Estimates for ideal, clean interfaces

ML-predicted r2SCAN+rVV10 run on hexagonal Ti(10-11)/cubic Ba3SnO(100) interface finished: work of separation = 1.98 J/m²
ML-predicted r2SCAN+rVV10 run on monoclinic Hf2Te(001)/orthorhombic Bi2O2S(021) interface (remark: this method failed a lab check: work of separation) finished: work of separation = 0.91 J/m²
ML-predicted r2SCAN+rVV10 run on Ag(111) coating on SiC(11−20) (4H type) (remark: this method failed its lab check) finished: work of separation = 1.9 J/m²
ML-predicted r2SCAN+rVV10 run on Im-3m W(110) on Fm-3m NaBr(110) (remark: this method failed a lab check: work of separation) finished: work of separation = 0.57 J/m²
ML-predicted r2SCAN+rVV10 run on Hf(0001) coating on fluorite-type ThO2(111) (remark: this method failed a lab check: a work of adhesion's change between two substrates) finished: work of separation = 1.64 J/m²
ML-predicted r2SCAN+rVV10 run on hexagonal InN(11-20)/orthorhombic Na3AgO2(110) interface finished: work of separation = 1.3 J/m²
ML-predicted r2SCAN+rVV10 run on Al(001) coating on V-terminated 211 MAX-type V2AlC(0001) (remark: this method has passed no lab check, and failed one on pairs that react) finished: work of separation = 4.26 J/m²
ML-predicted r2SCAN+rVV10 run on Ag(001) coating on B-terminated aluminium diboride-type TiB2(0001) (remark: this method has passed no lab check, and failed one on pairs that react) finished: work of separation = 2.82 J/m²
ML-predicted r2SCAN+rVV10 run on hexagonal NiAs(10-10)/cubic Fe(100) interface finished: work of separation = 2.83 J/m²
ML-predicted r2SCAN+rVV10 run on orthorhombic Ni2Si(001)/cubic PbF2(110) interface (remark: this method failed a lab check: work of separation) finished: work of separation = 0.84 J/m²
ML-predicted r2SCAN+rVV10 run on hexagonal SrCuAs(0001)/hexagonal CaAgP(10-10) interface finished: work of separation = 1.79 J/m²
ML-predicted r2SCAN+rVV10 run on Sn(100) on Ti-ended TiB2(0001) (aluminium diboride structure) (remark: this method has passed no lab check, and failed one on pairs that react) finished: work of separation = 3.61 J/m²
ML-predicted r2SCAN+rVV10 run on monoclinic HfTe3(001)/orthorhombic ZrSi2(001) interface finished: work of separation = 0.77 J/m²
ML-predicted r2SCAN+rVV10 run on tetragonal Hf3Si2(100)/cubic LaPb3(100) interface finished: work of separation = 2.29 J/m²
ML-predicted r2SCAN+rVV10 run on Pna21 ZnGeN2(100) on Pmc21 AlInN2(010) [wurtzite (10-10)] finished: work of separation = 3.61 J/m²
ML-predicted r2SCAN+rVV10 run on cubic CuAu3(110)/hexagonal BaNiO3(10-10) interface (remark: this method failed a lab check: work of separation) finished: work of separation = 1.04 J/m²
ML-predicted r2SCAN+rVV10 run on monoclinic TaSb2(001)/orthorhombic TiSi(210) interface finished: work of separation = 2.74 J/m²
ML-predicted r2SCAN+rVV10 run on Co(0001) coating on MoN-terminated δ-MoN-type MoN(11−20) (remark: this method has passed no lab check, and failed one on pairs that react) finished: work of separation = 3.54 J/m²
ML-predicted r2SCAN+rVV10 run on cubic SiGe(110)/tetragonal CuAlSe2(103) interface finished: work of separation = 1.43 J/m²
ML-predicted r2SCAN+rVV10 run on cubic LiBr(110)/orthorhombic MoO3(100) interface finished: work of separation = 0.26 J/m²
ML-predicted r2SCAN+rVV10 run on Sr(111) coating on TiAl-terminated antiperovskite-type Ti3AlN(001) (remark: this method has passed no lab check, and failed one on pairs that react) finished: work of separation = 1.41 J/m²
ML-predicted r2SCAN+rVV10 run on Ce(111) coating on TiSi2(001) (C49 type) (remark: this method has passed no lab check, and failed one on pairs that react) finished: work of separation = 2.73 J/m²
ML-predicted r2SCAN+rVV10 run on tetragonal ZnF2(101)/hexagonal InN(10-10) interface finished: work of separation = 1.13 J/m²
ML-predicted r2SCAN+rVV10 run on Fm-3m Ni(111) on P63/mmc AgAlO2(11-20) (remark: this method failed a lab check: work of separation) finished: work of separation = 1.74 J/m²